formula & symmetry & theory & effective d$_{33}$ along the optimum direction [pC/N] \\
\hline
PbH$_2$TeO$_2$F$_4$ & Pmn2$_1$, #31 & ML-DFT-r2SCAN & 14.2 \\
Os$_2$Ge$_3$ & P$\bar{4}$c2, #116 & ML-DFT-r2SCAN & 7.1 \\
Be$_2$HgGeS$_4$ & Pmn2$_1$, #31 & ML-DFT-r2SCAN & 2.7 \\
ScNbTeO$_6$ & P4$_2$nm, #102 & ML-r2SCAN+U and HSE06 & 11.0 \\
GeSe (germanium monoselenide) & P2$_1$2$_1$2$_1$, #19 & ML-DFT-r2SCAN & 7.6 \\
BaCrPoO$_6$ & P312, #149 & ML-r2SCAN+U and HSE06 & 9.6 \\
SeO (selenium monoxide) & Pca2$_1$, #29 & ML-r2SCAN+rVV10 and r2SCAN & 23.7 \\
ordered Sr$_{0.5}$Ca$_{1.5}$Ge & Pmc2$_1$, #26 & ML-DFT-r2SCAN & 6.5 \\
PrBS3 & Pna21 & ML-DFT-r2SCAN & 5.8 \\
K$_2$YbP$_4$O$_{12}$ & I$\bar{4}$, #82 & ML-DFT-r2SCAN & 3.4 \\
C$_3$H$_3$MnLiO$_6$ & P2$_1$3, #198 & ML-r2SCAN+U+rVV10 and HSE06 & 6.5 \\
Sn$_3$P$_4$ & P$\bar{4}$3m, #215 & ML-r2SCAN+rVV10 and r2SCAN & 2.2 \\
Y$_2$FePdSb$_2$ & R3m, #160 & ML-DFT-r2SCAN & 5.0 \\
Na$_2$Se$_2$ (sodium diselenide) & P$\bar{6}$2m, #189 & ML-r2SCAN+rVV10 and r2SCAN & 1.3 \\
SrGa$_2$SeS$_3$ & P1, #1 & ML-r2SCAN and HSE06 & 7.5 \\
ordered BeGeAs$_{0.5}$P$_{1.5}$ & C2, #5 & ML-DFT-r2SCAN & 1.1 \\